Formula, Space group, Case, Theory, Remark, Result
amorphous In73Sn14Ga10Al3 oxide, -, -, ML-r²SCAN+rVV10, a learned potential made the glass, modulus of elasticity 113 GPa
LaBi2Sb3Ir3O18, P-31c, -, ML-r²SCAN+U, without LO-TO splitting, highest-frequency Γ mode without LO–TO splitting 702 cm⁻¹
amorphous 55.2Y2O3–35.2Nb2O5–9.5HfO2 (mol%), -, -, ML-r2SCAN, a learned potential made the glass, low-frequency dielectric constant 21.2
Os (0001) on top of KCl (110) (rock salt type), -, -, ML-r²SCAN+rVV10 with HSE06 band edges, -, barrier height Φ_Bn 2.87 eV
"Pnma Sb2Se3(101) on Cmce KO(110), fit 3", -, -, ML-r²SCAN+rVV10 with HSE06 band edges, -, barrier height for holes going from Sb2Se3 to KO -0.05 eV
EuSi2/InAlAs2 (001) interface, -, -, ML-r2SCAN, -, interface energy E_int -0.27 J/m2
CaAl deposited on amorphous HfO2, -, -, ML-r2SCAN, a learned potential made the glass, work of separation with slabs frozen at the interface geometry 2.60 J/m2
Y2(CO3)3, I213, "interstitial Ni, in the growth that favours it most", ML-r²SCAN with HSE06 band edges, further charges may be stable, defect formation energy E^f for a mid-gap Fermi level 2.51 eV
Mg4Be16Te5Se15, P312, -, ML-r²SCAN+rVV10, -, electron band mass 0.49 m0
Ga7Tc40Ge21, Fmm2, -, ML-r2SCAN, -, electron-phonon resistivity at 300 K 143 micro-ohm cm
amorphous SiO2–HfO2 dielectric stack incorporating a layer of Be–Ce–O with cation fractions of 75% Be and 25% Ce, -, -, ML-r2SCAN, a learned potential made the glass; this method failed a lab check; the HfO2 is largely crystalline, V_th shift -0.150 V
YRuGa3, Pm-3m, "neutral Y vacancy, Y-rich", ML-r2SCAN, -, E_f 3.10 eV
Ag3NbS4, P-43m, Cl on S's site, ML-r²SCAN+rVV10 with HSE06 band edges, further charges may be stable, acceptor ionization energy (1-/0) 2.02 eV
LiBi2NbO6(111) surface, Pa-3, -, ML-r²SCAN+U, -, VBM depth below vacuum 6.06 eV
amorphous Ge11Se77Te12, -, -, ML-r²SCAN+D3, a learned potential made the glass, energy of formation 0.00 eV atom⁻¹
bilayer LuCuP2Se6, -, -, ML-r²SCAN+rVV10, this method failed a lab check, W_sep 0.265 J/m2